These calculated values have been blurred a little, so none is exact.

The value we adopt for the approximate r2SCAN (Ansatz, on VASP's structure, spin orbit: False) dopant segregation energy referenced to the bulk of Sn-doped a-Mo0.33Si0.67/Si contact sample 2 (dopant on Si site 1, layer 1, coordination: 1 Mo + 4 Si) is about -0.1 eV.
The approximate r2SCAN (VASP, relaxed) result for the dopant segregation energy referenced to the bulk of As for Si in plane 4 (site 1, with 4 Si as neighbours) at a contact of amorphous Ti0.50Si0.50 on Si, sample 1 is -0.2 eV.
For interstitial C in an amorphous Ti0.50(Si,Ge)0.50 contact film on Si0.5Ge0.5 (site 3, 1 Ti and 2 Ge neighbors, sample 4), approximate HSE06+SOC gives the dopant segregation energy referenced to the bulk as -1.1 eV.
The dopant segregation energy referenced to the bulk for substitutional Ga on Ge site 4 (3 Ti, 2 Ge and 2 Si neighbors) in the amorphous Ti0.33(Si,Ge)0.67 contact film on Si0.5Ge0.5 (sample 3), according to approximate r2SCAN (VASP, relaxed), is -0.8 eV.
Approximate r2SCAN (VASP, relaxed, force limit: 0.01) puts the dopant segregation energy referenced to the bulk for As for Si in plane 2 (site 1, with 4 Si as neighbours) at a contact of amorphous Ti0.50Si0.50 on Si, sample 15 at about -0.36 eV.
In the approximate HSE06 (Ansatz, unrelaxed) description of B for Si in plane 3 (site 2, with 4 Si as neighbours) at a contact of amorphous Ti0.50Si0.50 on Si, sample 10, the dopant segregation energy referenced to the bulk is about -0.69 eV.
If approximate HSE06+SOC is used for Sn substituting for Si in plane 4 (site 1, 4 Si neighbors) at the a-Ni0.50Si0.50/Si interface, sample 2, the resulting dopant segregation energy referenced to the bulk is about 0.18 eV.
Approximate HSE06 (VASP, unrelaxed) dopant segregation energy referenced to the bulk for Ga-doped a-Ti0.50Si0.50/Si contact sample 6 (dopant on Si site 3, layer 1, coordination: 4 Ti + 2 Si): about -1.22 eV.
Result for B for Si in the film (site 6, with 6 Ti, 1 Ge and 1 Si as neighbours) at a contact of amorphous Ti0.33(Si,Ge)0.67 on Si0.5Ge0.5, sample 2, approximate r2SCAN (VASP, relaxed) level, dopant segregation energy referenced to the bulk: 0.4 eV.
Our approximate HSE06+SOC estimate of the dopant segregation energy referenced to the bulk for interstitial C in the amorphous film of an a-Ti0.50Ge0.50/Ge contact (site 1, 3 Ti and 1 Ge neighbors, sample 2) is -0.84 eV.
